# Approximate values from a learned model (not calculations)

When amorphous La2O3–SiO2–Al2O3–Ta2O5 (28.7 mol% La2O3, 45 mol% SiO2, 14.7 mol% Al2O3, 11.6 mol% Ta2O5) is calculated with ML-r²SCAN (remark: a learned potential made the glass), the form. energy is -3.31 eV atom⁻¹.
We ran ML-r²SCAN on amorphous La47Al32Si21 oxide (remark: a learned potential made the glass) and found that its form. energy is -3.41 eV atom⁻¹.